Surrogate-model predictions for known or invented materials (not first-principles results).

[ML-r²SCAN+U] YMn3(BiO3)4 (#2), at 300 K: lattice contribution to thermal conductivity in the isotopically pure limit = 1.87 W m-1 K-1
[ML-r²SCAN+rVV10] barium bismuth selenide (Ba2Bi2Se5) (#164), at 300 K: lattice contribution to thermal conductivity in the isotopically pure limit = 1.52 W m-1 K-1
[ML-r²SCAN+rVV10] Y3InSe6 (Cmc21), temperature: 300: isotopically pure average lattice thermal conductivity at 300 K (r2SCAN, BTE) = 1.95 W m-1 K-1
[ML-DFT-r2SCAN] Ag2GaBSe4 (I-4): isotopically pure average lattice thermal conductivity at 300 K (r2SCAN, BTE) = 0.63 W m-1 K-1